A fitted model's guesses for materials that may not exist

MgCu$_2$Sb$_4$ (space group Fddd, #70) / ML-HSE06 / estimated band gap 0.00 eV
YBSe3O12 (space group C2/c) / ML-HSE06 / estimated band gap 5.88 eV
PtTe3 (space group P21/m) / ML-HSE06+D3 / estimated band gap 0.00 eV
Nb3SeAg3Br4 (space group P3m1) / ML-HSE06 / estimated band gap 0.74 eV
La$_2$Y$_7$Zr$_6$HgN$_{16}$ (space group P$\bar{1}$, #2) / ML-HSE06 / estimated band gap 0.00 eV
C$_{13}$H$_8$N$_2$OTe (space group C2, #5) / ML-HSE06 / estimated band gap 2.45 eV
CaLa$_2$PtO$_6$ (space group P2$_1$/c, #14) / ML-HSE06 / estimated band gap 4.00 eV
Zr2CuSi2Sn2Rh3 (space group P-4m2) / ML-HSE06 / estimated band gap 0.00 eV
Ti2Pt2GaSb (space group I-42d) / ML-HSE06 / estimated band gap 1.38 eV
K$_3$Sr$_2$OsO$_6$ (space group C2/m, #12) / ML-HSE06 / estimated band gap 2.90 eV
Sc6H16Br4CuN2 (space group P-1) / ML-HSE06 / estimated band gap 0.55 eV
NaNdGe$_2$S$_6$ (space group C2/c, #15) / ML-HSE06 (remark: 4f levels left out) / estimated band gap 2.88 eV
La$_6$Al$_2$H$_2$S$_3$O$_{10}$ (space group I4/mmm, #139) / ML-HSE06 / estimated band gap 3.37 eV
MgCdZnP$_2$ (space group P3m1, #156) / ML-HSE06 / estimated band gap 1.22 eV
NaCeSe$_2$ (space group R$\bar{3}$m, #166) / ML-DD-r2SCANH with spin-orbit coupling / estimated band gap 2.98 eV
TbMoO4Cl (space group Cmc21) / ML-DD-RSH-CAM with spin-orbit coupling (remark: 4f levels left out) / estimated band gap 5.79 eV